These calculated values have been blurred a little, so none is exact.

For interstitial Co (Co_i) diffusion in rhombohedral YOF (q = +1, unpaired electrons: 2) (remark: In r2SCAN the search met a form with two or more host atoms on other elements' sites, 1.6 eV under the path's top), the upper bound on the migration barrier (in all three dimensions) at the approximate r²SCAN level of theory is about 3.03 eV.
In approximate r²SCAN, the activation energy of diffusion associated with W migration by the vacancy mechanism in Nb (Im-3m, bcc, on Nb's site, paired with a vacancy of Nb) is about 4.67 eV.
Approximate r²SCAN predicts the segregation energy (from the interior of Si0.75Ge0.25) for the lithium interstitial defect at the interface formed by Si0.75Ge0.25 on the (001) face of silicon (2D concentration of 0.84×10¹⁴ atoms per cm²) (remark: the alloy is an ordered stand-in) to be 0.01 eV.
In this work, the migration barrier (in all three dimensions) for In migration by the interstitial mechanism in BN (F-43m, zinc-blende, charge +3) (remark: In r2SCAN a form with the displaced host atom further from the guest, or the host further rearranged, lies up to 0.3 eV below the lowest compact form) at the approximate r²SCAN level is 4.62 eV.
When Al on Zr's site next to Hf on Zr's site in monoclinic ZrO2 (P21/c) is treated with approximate HSE, the binding energy (positive if they attract) (between neutral defects) is -0.1 eV.
We consider N on O's site next to interstitial Li in α-quartz SiO2 (P3221), for which the approximate HSE binding energy (positive if they attract) (between neutral defects) is about 5.5 eV.
Checked the approximate r²SCAN segregation energy (from the interior of Ge) for the lithium interstitial defect at the interface formed by GaAs on the (110) face of germanium (2D concentration of 1.46×10¹⁴ atoms per cm²) and got about 0.01 eV.
This section concerns N on O's site next to P on Si's site in HfSiO4 (I41/amd) (remark: N_O–P_Si(-4) has rearranged away from the named sites; some electrons of N_O–P_Si(-4) may be the host's own), whose transition level above valence band (-2/-4) in approximate r²SCAN is 6.08 eV.
In the approximate r²SCAN description of the C_N–C_Ga complex in wurtzite GaN (P6_3mc, hexagonal), the lowest energy found relative to the nearest pair (charge 0, 3.74 Å apart) is about 1.14 eV.
Result for the Ti_Zr–La_Zr complex in monoclinic ZrO2, approximate HSE level, binding energy (positive if they attract) (La_Zr(-1) + Ti_Zr(0) → La_Zr–Ti_Zr(-1)): about 0.70 eV.
The approximate HSE06 + SOC result for the shift of the electron barrier of the B-for-Si substitution at plane 2, site 1 (4-fold coordinated by Si) in a-Y0.33Si0.67-on-Si contact sample 4 is 0.56 eV.
